Surrogate-model predictions for materials that may not exist (not first-principles results):

Calculations on BaHo2PdO5 (Pnma, no. 62) with ML-DFT (r2SCAN) yield an effective mass of holes of 5.5 mₑ. With ML-HSE06 with spin-orbit coupling where it matters, averaged at 300 K, over all directions, we obtain for NaMgSnPS (C2/c, no. 15) a ⟨mh*⟩ (HSE06) of 0.55 mₑ. With ML-r2SCAN+rVV10, we obtain for RbYCdTe3 (P-421m, no. 113) an effective mass of holes of 0.63 mₑ. With ML-DFT (r2SCAN), we obtain for Gd4N2S3 (C2/m, no. 12) an effective mass of holes of 1.00 mₑ. Calculations on C2H5O2N (P31) with ML-r2SCAN+rVV10 yield an effective mass of holes of 7.7 mₑ. Calculations on Rb3H3C7N10 (P212121, no. 19) with ML-r2SCAN+rVV10 yield an effective mass of holes of 23.3 mₑ. With ML-r2SCAN+rVV10, we obtain for LiSrIBr2 (P42/nmc, no. 137) an effective mass of holes of 1.91 mₑ. Calculations on Li5Dy2BiMoO7 (P1, no. 1) with ML-DFT (r2SCAN) yield an effective mass of holes of 1.46 mₑ.